In0.9375Ga0.0625As0.9375Sb0.0625/In0.875Ga0.125As0.75Sb0.25 on GaSb(001) by ML-HSE06 + SOC (remark: this method failed a lab check) -> electron barrier from the first layer into the second 0.1 eV
CdₓMg₁₋ₓS (x = 0.3125)/GaAs₁₋ₓSbₓ (x = 0.1875) heterostructure (substrate: InP(001)) by ML-HSE06 + SOC (remark: this method failed a lab check) -> electron barrier from the first layer into the second -0.4 eV
In₀.₅Al₀.₁₈₇₅Ga₀.₃₁₂₅P/InₓGa₁₋ₓAs (x = 0.5) heterostructure (substrate: InP(001)) by ML-HSE06 + SOC (remark: this method failed a lab check) -> electron barrier from the first layer into the second -0.6 eV
InP₁₋ₓSbₓ (x = 0.125)/AlₓGa₁₋ₓSb (x = 0.375) heterostructure (substrate: Al₀.₂₅Ga₀.₇₅Sb(110)) by ML-HSE06 + SOC (remark: this method failed a lab check) -> electron barrier from the first layer into the second 1.0 eV
InₓGa₁₋ₓAs (x = 0.9375)/In₀.₅Al₀.₅As₀.₅Sb₀.₅ heterostructure (substrate: In₀.₁₈₇₅Ga₀.₈₁₂₅Sb(001)) by ML-HSE06 + SOC (remark: this method failed a lab check) -> electron barrier from the first layer into the second 0.9 eV
InₓGa₁₋ₓAs (x = 0.4375)/InₓGa₁₋ₓAs (x = 0.5) heterostructure (substrate: InP(001)) by ML-HSE06 + SOC (remark: this method failed a lab check) -> electron barrier from the first layer into the second 0.0 eV
In₀.₅₆₂₅Al₀.₄₃₇₅As₀.₃₁₂₅Sb₀.₆₈₇₅/AlP₁₋ₓSbₓ (x = 0.75) heterostructure (substrate: InAs₀.₁₈₇₅P₀.₈₁₂₅(001)) by ML-HSE06 + SOC (remark: this method failed a lab check) -> electron barrier from the first layer into the second 0.1 eV
In₀.₅Al₀.₅As₀.₃₇₅P₀.₆₂₅/GaAs₁₋ₓPₓ (x = 0.25) heterostructure (substrate: GaAs(001)) by ML-HSE06 + SOC (remark: this method failed a lab check) -> electron barrier from the first layer into the second -0.1 eV
Si₁₋ₓGeₓ (x = 0.21875)/Si₁₋ₓGeₓ (x = 0.1875) heterostructure (substrate: Si₀.₄₀₆₂₅Ge₀.₅₉₃₇₅(110)) by ML-HSE06 + SOC (remark: this method failed a lab check) -> electron barrier from the first layer into the second 0.0 eV
AlₓGa₁₋ₓAs (x = 0.8125)/Al₀.₆₂₅Ga₀.₃₇₅As₀.₄₃₇₅Sb₀.₅₆₂₅ heterostructure (substrate: Ge(110)) by ML-HSE06 + SOC (remark: this method failed a lab check) -> electron barrier from the first layer into the second -0.1 eV
AlₓGa₁₋ₓAs (x = 0.375)/GaAs heterostructure (substrate: Zn₀.₈₇₅Cd₀.₁₂₅S(001)) by ML-HSE06 + SOC (remark: this method failed a lab check) -> electron barrier from the first layer into the second -0.1 eV
Si₁₋ₓGeₓ (x = 0.90625)/InₓGa₁₋ₓP (x = 0.875) heterostructure (substrate: GaAs(001)) by ML-HSE06 + SOC (remark: this method failed a lab check) -> electron barrier from the first layer into the second -0.1 eV
In₀.₀₆₂₅Al₀.₃₇₅Ga₀.₅₆₂₅Sb/AlSb heterostructure (substrate: In₀.₇₅Al₀.₂₅As(001)) by ML-HSE06 + SOC (remark: this method failed a lab check) -> electron barrier from the first layer into the second 0.0 eV
InₓAl₁₋ₓAs (x = 0.9375)/InAs₁₋ₓPₓ (x = 0.4375) heterostructure (substrate: GaSb(001)) by ML-HSE06 + SOC (remark: this method failed a lab check) -> electron barrier from the first layer into the second 0.1 eV
Ge/In₀.₅Al₀.₃₁₂₅Ga₀.₁₈₇₅P heterostructure (substrate: AlAs₀.₅P₀.₅(001)) by ML-HSE06 + SOC (remark: this method failed a lab check) -> electron barrier from the first layer into the second 0.1 eV
AlₓGa₁₋ₓAs (x = 0.0625)/MgS₁₋ₓTeₓ (x = 0.0625) heterostructure (substrate: InP(110)) by ML-HSE06 + SOC (remark: this method failed a lab check) -> electron barrier from the first layer into the second 0.9 eV